Within an ML model of a dielectric-dependent hybrid with spin–orbit coupling, the BaGe₀.₂₅Hf₀.₇₅O₃/BaTi₀.₇₅Sn₀.₂₅O₃ heterojunction on KTaO₃(001) (remark: this method failed a lab check) is found to have a CBO (BaSn₀.₂₅Ti₀.₇₅O₃ relative to BaHf₀.₇₅Ge₀.₂₅O₃) of -2.20 eV.